Compound  Space group  Method  Conduction-band effective mass [m₀]
monoclinic Si13H11N3O3S  C2, #5  ML-r2SCAN+rVV10  1.92
CsRbTe5  Cm  ML-r2SCAN+rVV10  0.254
monoclinic Ge3(PO4)2·8H2O  C2/m, #12  ML-r2SCAN+rVV10  0.65
rhombohedral In24Al8AsP31  R3m, #160  ML-r²SCAN  0.134
orthorhombic cesium potassium gold arsenide (Cs2KAu3As2)  Imm2, #44  ML-r2SCAN+rVV10  0.35
monoclinic gadolinium gallium bromide (GdGaBr4)  C2/m, #12  ML-r2SCAN+rVV10  5.2
monoclinic C4H6S3  P2_1/c, #14  ML-r2SCAN+rVV10  3.2
orthorhombic calcium indium rhodium oxide (CaInRhO4)  Imma, #74  ML-r²SCAN  0.53
Ag8GeTe6  P1  ML-r2SCAN+rVV10  0.183
triclinic gadolinium strontium cobalt oxide (Gd2SrCoO6)  P-1, #2  ML-r2SCAN+U  7.0
rhombohedral NaSiB3  R-3m, #166  ML-r²SCAN  0.49
rhombohedral LiYAg2I3Cl3  R3, #146  ML-r2SCAN+rVV10  0.87